Machine-learning estimates, not calculations

When the cubic DyH2(110)/hexagonal AlN(11-20) interface is calculated with estimated r²SCAN+rVV10 (remark: this method failed a lab check: work of separation), the ideal work of separation (W_sep) is 1.54 J/m².

When the pyrochlore Ca2Ta2O7(100)/cubic BaSe(100) interface is calculated with estimated r²SCAN+rVV10, the ideal work of separation (W_sep) is 0.68 J/m².

When a Re(0001)/LaInO3(001) stack is calculated with estimated r²SCAN+rVV10 (remark: this method failed a lab check: a work of adhesion's change between two substrates), the separation work is 2.13 J/m².

We ran estimated r²SCAN+rVV10 on P-421m BaTe3(001) on P41212 SiO2(001) and found that its ideal work of separation (W_sep) is 1.42 J/m².

When the tetragonal HfH2(101)/hexagonal Yb3Si5(10-11) interface is calculated with estimated r²SCAN+rVV10, the ideal work of separation (W_sep) is 1.66 J/m².

When the cubic RuAl(100)/tetragonal BaO2(110) interface is calculated with estimated r²SCAN+rVV10 (remark: this method failed a lab check: work of separation), the ideal work of separation (W_sep) is 2.18 J/m².

When the PbFCl-type BaHBr(001)/cubic BaSe(100) interface is calculated with estimated r²SCAN+rVV10, the ideal work of separation (W_sep) is 0.54 J/m².

When the hcp Os(10-11)/MAX-phase Zr2InN(0001) interface is calculated with estimated r²SCAN+rVV10, the ideal work of separation (W_sep) is 5.71 J/m².